Predictions of a model fitted to DFT for materials that may not exist (not simulated directly):

When orthorhombic FeTaMo₄ [Pmc2₁] is calculated with ML-r2SCAN, the plasma frequency is 4.24 eV.

We ran ML-r2SCAN on orthorhombic OsNi₂B₂ [Cmc2₁] and found that its plasma frequency is 3.23 eV.

When CaLa2ZrBi4 [P2/m] is calculated with ML-r2SCAN+rVV10, the plasma frequency is 1.77 eV.

When orthorhombic Sb₃Ga₂Cu₃ [Immm] is calculated with ML-r2SCAN, the plasma frequency is 5.02 eV.

When tetragonal Hf₂MnReN [P4/mmm] is calculated with ML-r2SCAN, the plasma frequency is 3.72 eV.

When Ca2YIn9 [R-3m] is calculated with ML-r2SCAN, the plasma frequency is 4.83 eV.

We ran ML-r2SCAN on monoclinic IrAu₂P₄ [C2/m] and found that its plasma frequency is 3.70 eV.

We ran ML-r2SCAN on rhombohedral SrLa₃Fe₈ [R3m] and found that its plasma frequency is 2.34 eV.

We ran ML-r2SCAN on trigonal La₂PtAg₃ [P-31m] and found that its plasma frequency is 3.54 eV.

When orthorhombic Ba₃PdAs₄ [Immm] is calculated with ML-r2SCAN+rVV10, the plasma frequency is 1.21 eV.

We ran ML-r2SCAN on triclinic Zr₅Mn₆Al₄V₆Si [P1] and found that its plasma frequency is 1.39 eV.

We ran ML-r2SCAN on tetragonal Sc₃BaAu₂ [P4/mmm] and found that its plasma frequency is 3.41 eV.

We ran ML-r2SCAN on tetragonal ScNi₂RuC [P4/mmm] and found that its plasma frequency is 3.65 eV.

When Ru2InSi [P4/mmm] is calculated with ML-r2SCAN, the plasma frequency is 6.10 eV.

We ran ML-r2SCAN on NbAl7Co4Pd3 [R-3] and found that its plasma frequency is 3.06 eV.

When orthorhombic HfTa₂N₄ [Cmcm] is calculated with ML-r2SCAN, the plasma frequency is 3.39 eV.

When Ga3AgSn2O5 [P3m1] is calculated with ML-r2SCAN, the plasma frequency is 3.82 eV.

We ran ML-r2SCAN on cubic Co₂PdS₄ [Fd-3m] and found that its plasma frequency is 2.86 eV.

We ran ML-r2SCAN on Mg5Ti3BiRh [P-3m1] and found that its plasma frequency is 2.18 eV.

When orthorhombic Y₅Ag₄Pd₉Au₂ [Pmn2₁] is calculated with ML-r2SCAN, the plasma frequency is 3.65 eV.

When hexagonal V₄AuSiC₂ [P-6m2] is calculated with ML-r2SCAN, the plasma frequency is 3.35 eV.

We ran ML-r2SCAN on monoclinic AgAl₁₂O₁₈ [Pm] and found that its plasma frequency is 0.66 eV.

We ran ML-r2SCAN on ZrCo4Al [F-43m] and found that its plasma frequency is 3.27 eV.

We ran ML-r2SCAN, from the Fermi surface on Zn13Ga3Ge6 [P3121] and found that its mean plasma frequency is 3.94 eV.